ML-r²SCAN predicts that LaWN3 (P21/m) (at 300 K) has a κ$_L$ at 100 nm grain size of 4.01 W/mK.

ML-r²SCAN gives LaLu2W3N9 (R3c) (at 300 K) a κ$_L$ at 100 nm grain size of 2.76 W/mK.

ML-r2SCAN+U gives SrLaCrO4 (Imma) (at 300 K) a κ$_L$ at 100 nm grain size of 3.01 W/mK.

ML-r²SCAN predicts that In$_5$B$_4$N$_9$ (P$\bar{3}$, trigonal) (T = 300 K) has a κ$_L$ at 100 nm grain size of 4.8 W/mK.

ML-r2SCAN+U predicts that Sr3Y9Ti3MnO23 (I-42m) (at 300 K) has a κ$_L$ at 100 nm grain size of 1.96 W/mK.

ML-r2SCAN+U gives MgMnTeO6 (P-31c) (at 300 K) a κ$_L$ at 100 nm grain size of 8.2 W/mK.

ML-r2SCAN+rVV10 predicts that LiAlP$_2$S$_6$ (C2/c, monoclinic) (T = 300 K) has a κ$_L$ at 100 nm grain size of 2.64 W/mK.

ML-r²SCAN predicts that Ba$_2$YFeO$_6$ (Fm$\bar{3}$m, cubic) (T = 300 K) has a κ$_L$ at 100 nm grain size of 5.2 W/mK.

ML-r2SCAN+rVV10 predicts that Te3Ru4Se12O (P1) (at 300 K) has a κ$_L$ at 100 nm grain size of 2.09 W/mK.

ML-r²SCAN predicts that Sr$_2$Sn$_3$O$_8$ (C2/m, monoclinic) (T = 300 K) has a κ$_L$ at 100 nm grain size of 5.2 W/mK.

ML-r2SCAN+U predicts that Ti$_6$V$_3$Ga$_3$O$_{20}$ (Pmn2$_1$, orthorhombic) (T = 300 K) has a κ$_L$ at 100 nm grain size of 4.4 W/mK.

ML-r2SCAN+U gives CaNiSnO4 (Imma) (at 300 K) a κ$_L$ at 100 nm grain size of 5.6 W/mK.